Neural-network predictions for real and hypothetical materials

[ML-r2SCAN meta-GGA] Na2SnF6 (P42/mnm, tetragonal): zero point energy = 48.8 meV/atom